Machine-learning estimates, not calculations

We ran surrogate HSE06 on a Nb dopant on an In site complexed with a Sn dopant on a Zn site in InGaZnO4 (space group P2/m) (alloy in an ordered configuration) and found that its binding energy (positive if they attract) (between neutral defects) is -0.21 eV.
We ran estimated HSE06 on Mg on Cu's site next to Sr on Cu's site in Cu2O (space group Pn-3m) and found that its binding energy (positive if they attract) (Fermi level at mid-gap) is -0.09 eV.
We ran estimated HSE06 on a Ni interstitial defect complexed with a Ni interstitial defect in BN (space group F-43m) and found that its binding energy (positive if they attract) (Ni_i(0) + Ni_i(0) → Ni_i–Ni_i(0)) is 1.03 eV.
We ran ML-HSE06 on a Hf dopant on a Ga site complexed with a Cu interstitial defect in monoclinic Ga2O3 and found that its binding energy (positive if they attract) (Hf_Ga(+1) + Cu_i(+2) → Hf_Ga–Cu_i(+3)) is -0.78 eV.